single-layer GeSe supported on IrTe2 was studied in ML-r²SCAN+rVV10 with HSE06 band edges (remark: this method failed a lab check), where its Schottky barrier height for electrons equals 1.53 eV.